Machine-learning estimates, not calculations

Crystal  Method  Remark  Result
Pt (111) deposited on Rb2SnCl6 (110)  ML-r2SCAN+rVV10  this method failed a lab check: work of separation  interface separation energy 0.5 J/m^2
WN (10-10) deposited on HgIn (11-20)  ML-r2SCAN+rVV10  -  interface separation energy 0.9 J/m^2
Sb(0001) on GaN(10−10) (wurtzite structure)  ML-r2SCAN+rVV10  this method failed its lab check  work of interfacial separation per unit area 0.6 J/m^2
Mo2B (211) deposited on BaO (100)  ML-r2SCAN+rVV10  this method failed a lab check: work of separation  interface separation energy 1.6 J/m^2
TiTe2 (0001) deposited on Ag (100)  ML-r2SCAN+rVV10  -  interface separation energy 1 J/m^2
P63/mcm Zr5Al3C(10-10) on Cmc21 Bi2GeO5(110)  ML-r2SCAN+rVV10  this method failed a lab check: work of separation  interface separation energy 2.6 J/m^2
HfH2 (112) deposited on cubic CdS (110)  ML-r2SCAN+rVV10  this method failed a lab check: work of separation  interface separation energy 1.4 J/m^2
Ni3N (10-11) deposited on HgIn (11-20)  ML-r2SCAN+rVV10  -  interface separation energy 3 J/m^2
ZrIr3 (110) deposited on HfMo2 (100)  ML-r2SCAN+rVV10  -  interface separation energy 6.2 J/m^2
PtCoO2 (11-20) deposited on In (101)  ML-r2SCAN+rVV10  -  interface separation energy 2.1 J/m^2
Ag5SbS4 (110) deposited on cubic C (111)  ML-r2SCAN+rVV10  -  interface separation energy 2 J/m^2
PtSn2 (110) deposited on cubic ZnS (110)  ML-r2SCAN+rVV10  this method failed a lab check: work of separation  interface separation energy 0.5 J/m^2
Ta6S (001) deposited on Pd2B (110)  ML-r2SCAN+rVV10  -  interface separation energy 4.4 J/m^2
HfB2 (10-11) deposited on SrTe (100)  ML-r2SCAN+rVV10  this method failed a lab check: work of separation  interface separation energy 1 J/m^2
Ba (110)–Ta-terminated tungsten carbide-structured TaN (0001) interface  ML-r2SCAN+rVV10  this method has passed no lab check, and failed one on pairs that react  work of interfacial separation per unit area 2.2 J/m^2
In (101) deposited on CdSnAs2 (110)  ML-r2SCAN+rVV10  this method failed a lab check: work of separation  interface separation energy 0.8 J/m^2
Ti5Si4 (101) deposited on PdGa (100)  ML-r2SCAN+rVV10  -  interface separation energy 2.8 J/m^2
NiSi (001) deposited on CaIn2P2 (0001)  ML-r2SCAN+rVV10  this method failed a lab check: work of separation  interface separation energy 2 J/m^2
RuAl (111) deposited on MoC (11-20)  ML-r2SCAN+rVV10  -  interface separation energy 4.6 J/m^2
NiS (02-21) deposited on V3Sb (100)  ML-r2SCAN+rVV10  -  interface separation energy 3.4 J/m^2
ZrW2 (110) deposited on Sc3InN (110)  ML-r2SCAN+rVV10  -  interface separation energy 3 J/m^2
Ir2P (110) deposited on Na2Se (110)  ML-r2SCAN+rVV10  this method failed a lab check: work of separation  interface separation energy 1.1 J/m^2
Ho (10-10) deposited on Sr3P2O8 (01-12)  ML-r2SCAN+rVV10  this method failed a lab check: work of separation  interface separation energy 1.4 J/m^2
Ru (0001) deposited on MoP (0001)  ML-r2SCAN+rVV10  -  interface separation energy 5.6 J/m^2
NiAs (10-10) deposited on Si2N2O (110)  ML-r2SCAN+rVV10  this method failed a lab check: work of separation  interface separation energy 1.3 J/m^2
Th (100) deposited on W2B (001)  ML-r2SCAN+rVV10  -  interface separation energy 3.6 J/m^2
Ce(001) on SnO(001) (litharge structure)  ML-r2SCAN+rVV10  this method failed a lab check: a work of adhesion's change between two substrates  work of interfacial separation per unit area 0.9 J/m^2
ZrC (100) deposited on LaCuO2 (11-20)  ML-r2SCAN+rVV10  this method failed a lab check: work of separation  interface separation energy 1.3 J/m^2
P63/mmc Be(10-11) on F-43m GaAs(111)A  ML-r2SCAN+rVV10  this method failed a lab check: work of separation  interface separation energy 1.2 J/m^2
Bi2MgO6 (110) deposited on RuSi (110)  ML-r2SCAN+rVV10  -  interface separation energy 5 J/m^2
MgPd (100) deposited on YH2 (111)  ML-r2SCAN+rVV10  -  interface separation energy 2.5 J/m^2
ThCl4 (101) deposited on tetragonal GeO2 (100)  ML-r2SCAN+rVV10  -  interface separation energy 0.3 J/m^2